* AgNa2SbCl6 [#146]: ML-r²SCAN+rVV10 mh* 1.6 m₀
* Cd6Sr6Ba3As6P28 [#2], at a temperature of 300 K: ML-r²SCAN+rVV10 isotope-pure lattice thermal conductivity (LTC) 1.3 W/m-K
* interface between Ir(001) and V2O5(001): ML-r²SCAN+rVV10 with HSE06 band edges electron injection barrier 0.5 eV
* hexagonal Pm(0001)/zinc-blende ZnTe(110) interface: ML-r²SCAN+rVV10 (remark: this method failed a lab check) W_sep 1.8 J m-2